Machine-learning estimates, not calculations

compound & system & functional & remark & transition level above valence band (0/-2) [eV] \\
\hline
monoclinic hafnia & Si$_{O}$-Ca$_{Hf}$ associate & surrogate HSE06 & shallow levels aren't counted & 3.53 \\